crystal	theory	remark	mass density (ρ) [g/cm3]
non-crystalline Te45Se42Ti13	ML-r2SCAN+rVV10	a learned potential made the glass	5.0
non-crystalline Te38Sb26Ge20In16	ML-r2SCAN+rVV10	a learned potential made the glass	5.9
non-crystalline Si0.74Al0.14La0.12O0.59N0.85	ML-r2SCAN+rVV10	a learned potential made the glass	3.5
non-crystalline Al2O3-MgO-La2O3 (molar ratio 32.9:63:4.1)	ML-r2SCAN+rVV10	a learned potential made the glass	3.3